Surrogate-model predictions

With ML-r²SCAN+rVV10, we obtain for Ta2GaC(0001) on a Si(110) substrate (remark: this method failed a lab check: work of separation) a work of separation per unit area of 4.24 J/m2.
With ML-r²SCAN+rVV10, we obtain for Pm-3m Ti3AlC(110) on Pmmn Ag3Sn(100) a work of separation per unit area of 3.21 J/m2.
With ML-r²SCAN+rVV10, we obtain for P6/mmm TiB2(10-12) on P63/mmc Hf(10-11) a work of separation per unit area of 5.39 J/m2.
Calculations on P4/nmm WO3(001) on R-3m B6O(01-12) with ML-r²SCAN+rVV10 yield a work of separation per unit area of 2.23 J/m2.
Calculations on Co(0001) bonded to ZrC(001) with ML-r²SCAN+rVV10 (remark: this method has passed no lab check, and failed one on pairs that react) yield an interface separation energy of 2.99 J/m2.
With ML-r²SCAN+rVV10, we obtain for MgSb2O6(001) on a BaHBr(001) substrate a work of separation per unit area of 0.7 J/m2.
Calculations on Bi2Ru2O7(111) on a HfGe2(010) substrate with ML-r²SCAN+rVV10 yield a work of separation per unit area of 3.47 J/m2.
Calculations on ScPd3(111) on a NbIr(101) substrate with ML-r²SCAN+rVV10 yield a work of separation per unit area of 4.24 J/m2.
With ML-r²SCAN+rVV10, we obtain for MnAs(10-10) on a Tb2O2Te(103) substrate (remark: this method failed a lab check: work of separation) a work of separation per unit area of 0.92 J/m2.
With ML-r²SCAN+rVV10, we obtain for AgMg(110) bonded to ZnO(10−10) (remark: this method failed a lab check: a work of adhesion's change between two substrates) an interface separation energy of 1.43 J/m2.
Calculations on R-3m Bi2Te3(0001) on R-3m SnSb2Te4(0001) with ML-r²SCAN+rVV10 yield a work of separation per unit area of 0.3 J/m2.
Calculations on BaNb7O9(001) on a WC(10-10) substrate with ML-r²SCAN+rVV10 yield a work of separation per unit area of 2.93 J/m2.
With ML-r²SCAN+rVV10, we obtain for CoAl(110) bonded to CaO(110) (remark: this method failed a lab check: a work of adhesion's change between two substrates) an interface separation energy of 1.52 J/m2.
Calculations on TiAlN2(001) [rock salt (100)] on a NbAs(103) substrate with ML-r²SCAN+rVV10 yield a work of separation per unit area of 2.14 J/m2.
With ML-r²SCAN+rVV10, we obtain for ZrC(100) on an Ar(100) substrate (remark: this method failed a lab check: work of separation) a work of separation per unit area of 0.19 J/m2.
With ML-r²SCAN+rVV10, we obtain for Pm(0001) on a Ni2Si(001) substrate a work of separation per unit area of 3.59 J/m2.
With ML-r²SCAN+rVV10, we obtain for P63/mmc Dy(0001) on R-3m NaRhO2(0001) (remark: this method failed a lab check: work of separation) a work of separation per unit area of 1.6 J/m2.
Calculations on RuAl(111) on a Zr5Al3C(0001) substrate with ML-r²SCAN+rVV10 yield a work of separation per unit area of 5.02 J/m2.
Calculations on VB(001) on an Y3Ge4(001) substrate with ML-r²SCAN+rVV10 yield a work of separation per unit area of 2.77 J/m2.
Calculations on C2221 Y3TaO7(010) on P-31m SrSb2O6(10-12) with ML-r²SCAN+rVV10 yield a work of separation per unit area of 1.36 J/m2.
With ML-r²SCAN+rVV10, we obtain for Sr(0001) on a RbLaS2(10-11) substrate (remark: this method failed a lab check: work of separation) a work of separation per unit area of 0.52 J/m2.
With ML-r²SCAN+rVV10, we obtain for Ti3Se4(10-10) on a ScNi2(100) substrate a work of separation per unit area of 2.23 J/m2.
With ML-r²SCAN+rVV10, we obtain for I41/amd YSi2(001) on P42/mnm IrO2(101) a work of separation per unit area of 3.93 J/m2.
With ML-r²SCAN+rVV10, we obtain for P63/mcm Zr5Si3(10-10) on Pm-3m ScRh3(110) a work of separation per unit area of 5.31 J/m2.